Approximate values from a learned model for known or invented materials (not calculations)

ML-DFT-r2SCAN run on Zr3Se (I-4), (110)-oriented surface finished: surface formation energy = 1.43 J m-2